monoclinic ordered Rb$_{0.5}$K$_{0.5}$Sn$_{0.5}$Si$_{1.5}$As$_{3}$ (space group C2/c) by ML-r²SCANh → static relative permittivity 12.2